Estimated by a model fitted to DFT

| Formula | Symmetry | System | Method | Result |
|---|---|---|---|---|
| quartz (silicon(IV) oxide) | P3₂21 | F–Na defect pair (F_O–Naᵢ) | ML-predicted HSE06 | association energy (energy cost of separating the pair) for neutral pair from neutral constituents 4.2 eV |
| wurtzite zinc monoxide | P6₃mc | N–S defect pair (NO–SO) | surrogate HSE06 | association energy (energy cost of separating the pair) for (N_O–S_O)⁰ formed from N_O⁰ + S_O⁰ 0.19 eV |